Estimated by a model fitted to DFT

Pm-3m Ti3AlN(110) on P63/mcm Ti5Si3(10-10) by ML-r2SCAN+rVV10 → separation work 4.5 J m-2
Al3Sc(111) coating on ZrO2-terminated BaZrO3(001) by ML-r2SCAN+rVV10 (remark: this method failed a lab check: a work of adhesion's change between two substrates) → ideal work of separation (W_sep) 1.13 J m-2
TmMg(100) deposited on KBr(100) by ML-r2SCAN+rVV10 (remark: this method failed a lab check: work of separation) → separation work 0.37 J m-2
B13C2(0001) deposited on Ar(111) by ML-r2SCAN+rVV10 (remark: this method failed a lab check: work of separation) → separation work 0.18 J m-2
R-3m MoB2(10-14) on P4mm BaTiO3(110) by ML-r2SCAN+rVV10 (remark: this method failed a lab check: work of separation) → separation work 1.37 J m-2
FeNi(101) deposited on Cr5B3(112) by ML-r2SCAN+rVV10 → separation work 4.87 J m-2
BaSiO3(001) deposited on KErS2(10-14) by ML-r2SCAN+rVV10 → separation work 0.54 J m-2
CaTi2O4(010) deposited on Ti2AlN(0001) by ML-r2SCAN+rVV10 → separation work 4.28 J m-2
ScAs(100) deposited on PbS(100) by ML-r2SCAN+rVV10 (remark: this method failed a lab check: work of separation) → separation work 0.53 J m-2
Cmmm Nb5B6(010) on Pnma Cd2GeAs4(001) by ML-r2SCAN+rVV10 (remark: this method failed a lab check: work of separation) → separation work 2.58 J m-2
LuS(100) deposited on Hf5Ge3(10-10) by ML-r2SCAN+rVV10 → separation work 2.36 J m-2
MgCu2(110) deposited on Bi2Ru2O7(100) by ML-r2SCAN+rVV10 → separation work 2.83 J m-2
Cmcm CrB(010) on Fm-3m HoS(100) by ML-r2SCAN+rVV10 → separation work 2.51 J m-2
PtIn2(111) deposited on PbTi3O7(101) by ML-r2SCAN+rVV10 (remark: this method failed a lab check: work of separation) → separation work 0.64 J m-2
AlInAs2(100) [zincblende (110)] deposited on CaS(100) by ML-r2SCAN+rVV10 → separation work 0.64 J m-2
β-Co(100) deposited on BaS(100) by ML-r2SCAN+rVV10 (remark: this method failed a lab check: work of separation) → separation work 1.07 J m-2